NaLiNb2O6 (P41), Na vacancy by ML-r2SCAN with HSE06 band edges (remark: further charges may be stable) => (0/−) defect level above the top of the valence band 0.96 eV
antimony telluride (#166), Zn incorporated on the Sb sublattice by ML-r2SCAN+rVV10 with HSE06 band edges (remark: further charges may be stable) => (+/0) defect level above the top of the valence band 0.01 eV
junction between In₀.₃₇₅Ga₀.₆₂₅As and AlAs₀.₁₂₅P₀.₈₇₅ on InP(110) by ML-HSE06 with spin–orbit coupling (remark: this method failed a lab check) => conduction band lineup (second layer measured from the first layer) 0.35 eV
CaO₃Sr₂ (#12) by ML-r2SCAN+U+rVV10 => bulk modulus 102 GPa
Sr3Zr2VO9 (C2/m) by ML-r2SCAN+U => hole mass 5.8 m_0
a-Si₀.₄₄Mg₀.₂₉Y₀.₂₇O₁.₅₇ by an ML model of a learned potential => density (d) 3.42 g/cc
tetragonal In(110)/monoclinic Ga₂O₃(100) junction by ML-r2SCAN+rVV10 (remark: this method failed a lab check) => work of separation 0.45 J/m^2
amorphous silicon titanium scandium oxynitride (Si₀.₈₁Ti₀.₁Sc₀.₀₉O₁.₆₇₆N₀.₁₈₆) by an ML model of a learned potential => density (d) 2.45 g/cc